Estimates for ideal, clean interfaces

compound	functional	work of separation [J/m²]
TiRu (100) (Pm$\bar{3}$m)/ZrMo$_{2}$ (110) (Fd$\bar{3}$m)	surrogate r2SCAN+rVV10	5.24